ML-r2SCAN gives Cl solute in Au at 600 K a grain boundary segregation free energy of -0.53 eV.
ML-r2SCAN gives Ir solute in Al at 750 K a grain boundary segregation free energy of -0.62 eV.
ML-r2SCAN gives Ba in W at 900 K a grain boundary segregation free energy of -3.05 eV.
ML-r2SCAN gives S in Al at 750 K a grain boundary segregation free energy of -1.03 eV.
ML-r2SCAN gives Sr solute in Ni at 500 K a grain boundary segregation free energy of -2.21 eV.
ML-r2SCAN predicts that Tc solute in Ag at 500 K has a grain boundary segregation free energy of -0.04 eV.
ML-r2SCAN predicts that P in hcp Co at 400 K has a grain boundary segregation free energy of -0.84 eV.
ML-r2SCAN gives Hf solute in Al at 600 K a grain boundary segregation free energy of -0.33 eV.
ML-r2SCAN gives Li solute in Cu at 450 K a grain boundary segregation free energy of -0.26 eV.
ML-r2SCAN gives Hg in Ir at 700 K a grain boundary segregation free energy of -0.97 eV.
ML-r2SCAN predicts that H solute in Au at 800 K has a grain boundary segregation free energy of -0.12 eV.
ML-r2SCAN gives Sr solute in hcp Co at 550 K a grain boundary segregation free energy of -1.87 eV.
ML-r2SCAN gives Te solute in Pt at 750 K a grain boundary segregation free energy of -0.72 eV.
ML-r2SCAN gives Ru solute in Ir at 850 K a grain boundary segregation free energy of -0.07 eV.
ML-r2SCAN predicts that Pb in Ag at 750 K has a grain boundary segregation free energy of -0.28 eV.
ML-r2SCAN gives In solute in Cu at 450 K a grain boundary segregation free energy of -0.57 eV.
ML-r2SCAN gives Ca solute in Pt at 800 K a grain boundary segregation free energy of -0.76 eV.
ML-r2SCAN predicts that H solute in Cu at 800 K has a grain boundary segregation free energy of -0.20 eV.
ML-r2SCAN gives Ca solute in Pt at 550 K a grain boundary segregation free energy of -0.84 eV.
ML-r2SCAN gives In solute in Pt at 700 K a grain boundary segregation free energy of -0.17 eV.
ML-r2SCAN predicts that K in Ag at 800 K has a grain boundary segregation free energy of -0.79 eV.
ML-r2SCAN gives Se solute in Cu at 450 K a grain boundary segregation free energy of -0.85 eV.
ML-r2SCAN predicts that N solute in Al at 800 K has a grain boundary segregation free energy of -0.32 eV.
ML-r2SCAN gives Al solute in Ta at 400 K a grain boundary segregation free energy of -0.58 eV.
ML-r2SCAN gives Zr in Ta at 900 K a grain boundary segregation free energy of -0.51 eV.
ML-r2SCAN gives Mn in Cu at 450 K a grain boundary segregation free energy of -0.24 eV.
ML-r2SCAN predicts that Ni in Ta at 400 K has a grain boundary segregation free energy of -1.27 eV.
ML-r2SCAN gives Ba in Ti at 550 K a grain boundary segregation free energy of -0.62 eV.
ML-r2SCAN gives C in Al at 600 K a grain boundary segregation free energy of -0.48 eV.
ML-r2SCAN predicts that As solute in Al at 700 K has a grain boundary segregation free energy of -0.47 eV.
ML-r2SCAN predicts that Tl solute in Co at 900 K has a grain boundary segregation free energy of -0.90 eV.
ML-r2SCAN predicts that Hg solute in Mo at 600 K has a grain boundary segregation free energy of -1.28 eV.